| Compound | Theory | Remark | Predicted band gap energy by the Tauc method [eV] |
|---|---|---|---|
| amorphous germanium-tellurium-selenium-sulfur (8 at.% Ge, 48 at.% Te, 9 at.% Se and 35 at.% S) | ML-r2SCAN with HSE06's shift | a learned potential made the glass; this method failed a lab check | 0.8 |
| amorphous tin-germanium-tellurium-sulfur (46 at.% Sn, 19 at.% Ge, 15 at.% Te and 20 at.% S) | ML-r2SCAN with HSE06's shift | a learned potential made the glass; this method failed a lab check | 0.3 |
| amorphous tin-germanium-antimony-tellurium (18 at.% Sn, 14 at.% Ge, 37 at.% Sb and 31 at.% Te) | ML-r2SCAN with HSE06's shift | a learned potential made the glass; this method failed a lab check | 0.3 |
| amorphous B$_{40.2}$Mg$_{3.5}$O$_{41.1}$N$_{15.2}$ | ML-r2SCAN with HSE06's shift | a learned potential made the glass; this method failed a lab check | 5.6 |
| amorphous indium-arsenic-antimony (24 at.% In, 49 at.% As and 27 at.% Sb) | ML-r2SCAN with HSE06's shift | a learned potential made the glass; this method failed a lab check | 0.4 |
| amorphous Ge-B-Nb-Hf-O (cation ratio Ge:B:Nb:Hf = 43:22:18:17) | ML-r2SCAN with HSE06's shift | a learned potential made the glass; this method failed a lab check | 4.8 |
| amorphous Mo74Ta26 oxide | ML-r2SCAN with HSE06's shift | a learned potential made the glass; this method failed a lab check | 4.0 |
| amorphous hafnium-arsenic-antimony-selenium (64 at.% Hf, 13 at.% As, 4 at.% Sb and 19 at.% Se) | ML-r2SCAN with HSE06's shift | a learned potential made the glass; this method failed a lab check | 2.6 |
| amorphous Ge16Sb21Se63 | ML-r2SCAN with HSE06's shift | a learned potential made the glass; this method failed a lab check | 1.6 |
| amorphous Sc-doped SiO$_2$ (9 cation % Sc) | ML-r2SCAN with HSE06's shift | a learned potential made the glass; this method failed a lab check | 6.7 |
| amorphous Hf34K26Si22Al18 oxide | ML-r2SCAN with HSE06's shift | a learned potential made the glass; this method failed a lab check | 5.8 |
| amorphous germanium-arsenic-antimony-tellurium (49 at.% Ge, 18 at.% As, 8 at.% Sb and 25 at.% Te) | ML-r2SCAN with HSE06's shift | a learned potential made the glass; this method failed a lab check | 0.3 |
| amorphous Al-La-Hf-O (cation ratio Al:La:Hf = 59:34:7) | ML-r2SCAN with HSE06's shift | a learned potential made the glass; this method failed a lab check | 5.9 |
| amorphous Si-Al-B-O (cation ratio Si:Al:B = 68:20:12) | ML-r2SCAN with HSE06's shift | a learned potential made the glass; this method failed a lab check | 7.1 |
| amorphous niobium-germanium-selenium (15 at.% Nb, 13 at.% Ge and 72 at.% Se) | ML-r2SCAN with HSE06's shift | a learned potential made the glass; this method failed a lab check | 1.5 |
| amorphous Al-B-Si-O (cation ratio Al:B:Si = 61:27:12) | ML-r2SCAN with HSE06's shift | a learned potential made the glass; this method failed a lab check | 6.3 |
| amorphous germanium-phosphorus-tellurium-selenium (3 at.% Ge, 24 at.% P, 45 at.% Te and 28 at.% Se) | ML-r2SCAN with HSE06's shift | a learned potential made the glass; this method failed a lab check | 0.8 |
| amorphous silver-arsenic (62 at.% Ag and 38 at.% As) | ML-r2SCAN with HSE06's shift | a learned potential made the glass; this method failed a lab check | 1.0 |
| amorphous Ag78P13Na9 oxide | ML-r2SCAN with HSE06's shift | a learned potential made the glass; this method failed a lab check | 2.2 |
| amorphous Si-Mg-Zr-O (cation ratio Si:Mg:Zr = 57:35:8) | ML-r2SCAN with HSE06's shift | a learned potential made the glass; this method failed a lab check | 5.8 |
| amorphous Zr-Ta-Si-Nb-O (cation ratio Zr:Ta:Si:Nb = 50:31:12:7) | ML-r2SCAN with HSE06's shift | a learned potential made the glass; this method failed a lab check | 4.7 |
| amorphous Nb-Hf-Ta-O (cation ratio Nb:Hf:Ta = 62:26:12) | ML-r2SCAN with HSE06's shift | a learned potential made the glass; this method failed a lab check | 4.3 |
| amorphous Ca-Bi-Si-O (cation ratio Ca:Bi:Si = 52:30:18) | ML-r2SCAN with HSE06's shift | a learned potential made the glass; this method failed a lab check | 3.7 |
| amorphous B44Si43Zr13 oxynitride with 11% N | ML-r2SCAN with HSE06's shift | a learned potential made the glass; this method failed a lab check | 5.2 |
| amorphous zinc-germanium-selenium (40 at.% Zn, 16 at.% Ge and 44 at.% Se) | ML-r2SCAN with HSE06's shift | a learned potential made the glass; this method failed a lab check | 1.5 |
| amorphous In/P-doped SnO$_2$ (8 cation % In and 7 cation % P) | ML-r2SCAN with HSE06's shift | a learned potential made the glass; this method failed a lab check | 2.4 |
| amorphous Mo57Nb26B17 oxide | ML-r2SCAN with HSE06's shift | a learned potential made the glass; this method failed a lab check | 4.0 |
| amorphous Te68Fe18Ta14 oxynitride with 20% N | ML-r2SCAN with HSE06's shift | a learned potential made the glass; this method failed a lab check | 3.1 |
| amorphous Si$_{35.7}$Al$_4$O$_{25.9}$N$_{34.4}$ | ML-r2SCAN with HSE06's shift | a learned potential made the glass; this method failed a lab check | 5.1 |
| amorphous In34S66 | ML-r2SCAN with HSE06's shift | a learned potential made the glass; this method failed a lab check | 1.9 |
| amorphous Sn-W-In-Ge-O (cation ratio Sn:W:In:Ge = 40:24:23:13) | ML-r2SCAN with HSE06's shift | a learned potential made the glass; this method failed a lab check | 3.6 |
| amorphous tin-palladium-tellurium-selenium (48 at.% Sn, 8 at.% Pd, 16 at.% Te and 28 at.% Se) | ML-r2SCAN with HSE06's shift | a learned potential made the glass; this method failed a lab check | 0.6 |